All results below come from a machine-learned surrogate that estimates what the named method would give; none is a calculation or measurement. Some random noise has been added.

Evaluating the binding energy Eb for neutral defects (energy released on pairing) for a F–Na defect pair (F(O)–Na(Ge)) in rutile GeO2 with estimated HSE06 gives 4.36 eV.
Property: association energy for neutral defects (isolated defects minus complex); system: a V_S-As_W pair in 2H-WS2 (P63/mmc); estimated HSE06 value: about 1.6 eV.
Turning to the $\mathrm{Y_{In}}$–$\mathrm{v_{O}}$ complex in bixbyite In$_2$O$_3$, the estimated HSE06 complex binding energy for neutral pair from neutral constituents (energy released on pairing) amounts to about 0.01 eV.
Q: What is the estimated HSE06 complex binding energy (positive means attraction) for neutral pair from neutral constituents for the Bi_O–Te_O pair in tetragonal ZrSiO4 (No. 141)? A: about 1.61 eV.
Applied to interstitial Co next to interstitial Nb in ceria (CeO2) (Fm-3m), estimated HSE06 gives the pairing energy (neutral pair from neutral constituents, positive = bound) as 0.86 eV.
